tetragonal Au4Ga3InSn2 in No. 115, neutral v(Au) center, Au-rich | ML-r²SCAN | formation energy 0.7 eV